These calculated values have been blurred a little, so none is exact

polar orthorhombic HfO2, La on the Hf sublattice in the first coordination shell of one La atom in place of a host Hf atom
functional: approximate HSE06
0/-2 level, VBM-referenced: 1.29 eV